amorphous Si68Sr17Zr15 oxide by ML-r2SCAN with HSE06's shift (remark: a learned potential made the glass; this method failed a lab check) => predicted band gap energy by the Tauc method 6.0 eV
amorphous Ni67Ge33 oxide by ML-r2SCAN with HSE06's shift (remark: a learned potential made the glass; this method failed a lab check) => predicted band gap energy by the Tauc method 3.8 eV
amorphous Hf–Y–Si–Zr–O–N (13.6 at.% Hf, 11.2 at.% Y, 9.6 at.% Si, 5.6 at.% Zr, 30.6 at.% O and 29.4 at.% N) by ML-r2SCAN with HSE06's shift (remark: a learned potential made the glass; this method failed a lab check) => predicted band gap energy by the Tauc method 3.5 eV
amorphous Ge–Ti–La–Ta–O (11.8 at.% Ge, 8.8 at.% Ti, 8.1 at.% La, 5.1 at.% Ta and 66.2 at.% O) by ML-r2SCAN with HSE06's shift (remark: a learned potential made the glass; this method failed a lab check) => predicted band gap energy by the Tauc method 4.5 eV
amorphous Zn–Ti–Nb–O (18.1 at.% Zn, 15.4 at.% Ti, 5 at.% Nb and 61.5 at.% O) by ML-r2SCAN with HSE06's shift (remark: a learned potential made the glass; this method failed a lab check) => predicted band gap energy by the Tauc method 4.1 eV
amorphous Si52Ca35Al13 oxide by ML-r2SCAN with HSE06's shift (remark: a learned potential made the glass; this method failed a lab check) => predicted band gap energy by the Tauc method 6.5 eV
amorphous Al–Y–La–O (19.2 at.% Al, 15.6 at.% Y, 5.2 at.% La and 60 at.% O) by ML-r2SCAN with HSE06's shift (remark: a learned potential made the glass; this method failed a lab check) => predicted band gap energy by the Tauc method 5.8 eV
amorphous Hf53Si25Fe22 oxynitride with 50% N by ML-r2SCAN with HSE06's shift (remark: a learned potential made the glass; this method failed a lab check) => predicted band gap energy by the Tauc method 3.4 eV
amorphous Si–La–O–N (39.4 at.% Si, 2.1 at.% La, 11.7 at.% O and 46.8 at.% N) by ML-r2SCAN with HSE06's shift (remark: a learned potential made the glass; this method failed a lab check) => predicted band gap energy by the Tauc method 4.7 eV
amorphous Al45Hf35Si20 oxide by ML-r2SCAN with HSE06's shift (remark: a learned potential made the glass; this method failed a lab check) => predicted band gap energy by the Tauc method 5.9 eV
amorphous La–Zn–Zr–O (23.4 at.% La, 9.3 at.% Zn, 7.7 at.% Zr and 59.7 at.% O) by ML-r2SCAN with HSE06's shift (remark: a learned potential made the glass; this method failed a lab check) => predicted band gap energy by the Tauc method 4.8 eV
amorphous B65Mg22Ga13 oxide by ML-r2SCAN with HSE06's shift (remark: a learned potential made the glass; this method failed a lab check) => predicted band gap energy by the Tauc method 6.1 eV
amorphous Si–B–Al–O (22.4 at.% Si, 10.3 at.% B, 2.8 at.% Al and 64.5 at.% O) by ML-r2SCAN with HSE06's shift (remark: a learned potential made the glass; this method failed a lab check) => predicted band gap energy by the Tauc method 7.8 eV
amorphous B–Zr–Al–Si–O–N (27.7 at.% B, 6.7 at.% Zr, 5.5 at.% Al, 2.1 at.% Si, 39.5 at.% O and 18.6 at.% N) by ML-r2SCAN with HSE06's shift (remark: a learned potential made the glass; this method failed a lab check) => predicted band gap energy by the Tauc method 4.2 eV
amorphous La–Si–Al–O (33.7 at.% La, 4.3 at.% Si, 1.2 at.% Al and 60.9 at.% O) by ML-r2SCAN with HSE06's shift (remark: a learned potential made the glass; this method failed a lab check) => predicted band gap energy by the Tauc method 5.1 eV
amorphous Te–Ge–O (24 at.% Te, 9.3 at.% Ge and 66.7 at.% O) by ML-r2SCAN with HSE06's shift (remark: a learned potential made the glass; this method failed a lab check) => predicted band gap energy by the Tauc method 3.7 eV
amorphous Al60Si21Ca19 oxynitride with 24% N by ML-r2SCAN with HSE06's shift (remark: a learned potential made the glass; this method failed a lab check) => predicted band gap energy by the Tauc method 5.0 eV
amorphous TiTeSe (atomic ratio Ti:Te:Se = 12:39:49) by ML-r2SCAN with HSE06's shift (remark: a learned potential made the glass; this method failed a lab check) => predicted band gap energy by the Tauc method 0.8 eV
amorphous GeSeS (atomic ratio Ge:Se:S = 18:48:34) by ML-r2SCAN with HSE06's shift (remark: a learned potential made the glass; this method failed a lab check) => predicted band gap energy by the Tauc method 1.9 eV
amorphous InGeAsSe (atomic ratio In:Ge:As:Se = 30:39:19:12) by ML-r2SCAN with HSE06's shift (remark: a learned potential made the glass; this method failed a lab check) => predicted band gap energy by the Tauc method 0.4 eV
amorphous Sc–Y–O (26 at.% Sc, 14 at.% Y and 60 at.% O) by ML-r2SCAN with HSE06's shift (remark: a learned potential made the glass; this method failed a lab check) => predicted band gap energy by the Tauc method 5.4 eV
amorphous AgSiTe (atomic ratio Ag:Si:Te = 30:36:34) by ML-r2SCAN with HSE06's shift (remark: a learned potential made the glass; this method failed a lab check) => predicted band gap energy by the Tauc method 0.6 eV
amorphous As30Ga9In10Se51 by ML-r2SCAN with HSE06's shift (remark: a learned potential made the glass; this method failed a lab check) => predicted band gap energy by the Tauc method 1.4 eV
amorphous MgAsSeS (atomic ratio Mg:As:Se:S = 16:18:36:30) by ML-r2SCAN with HSE06's shift (remark: a learned potential made the glass; this method failed a lab check) => predicted band gap energy by the Tauc method 2.0 eV